Surrogate-model predictions

The W_Hf-Cu_i complex in monoclinic HfO2 was studied in ML-predicted HSE06 (remark: shallow levels aren't counted), where its -1/-2 thermodynamic level below the CBM equals 0.67 eV.